Neural-network predictions for materials that may not exist (not first-principles results).

[ML-r²SCAN with HSE06 band edges] LaPb₃ in contact with ZnTe(001) (remark: this method failed a lab check): electron barrier = 0.71 eV
[ML-r²SCAN with HSE06 band edges] Hf₅Si₃ in contact with Si(100), with segregated Ge (remark: this method failed a lab check): electron barrier = 0.30 eV
[ML-r²SCAN with HSE06 band edges] LaPt₅ in contact with Ga₂AsSb(110) (remark: this method failed a lab check): electron barrier = 0.21 eV
[ML-r²SCAN with HSE06 band edges] VN in contact with 4H-SiC(0001) (remark: this method failed a lab check): electron barrier = 1.86 eV